Rough figures, taken from calculations and perturbed at random

| Compound | Case | Method | Remark | Result |
|---|---|---|---|---|
| Al2O3 | F_O–V_O complex carrying total charge +1, corundum | approximate HSE06 | At the highest saddle the closed shell isn't the lowest electronic state | diffusion barrier (in all three dimensions) 5.04 eV |
| zinc-blende AlAs | Be_Al substitution next to a carbon atom occupying an arsenic site | approximate HSE06 | - | -1/-2 level, VBM-referenced 0.95 eV |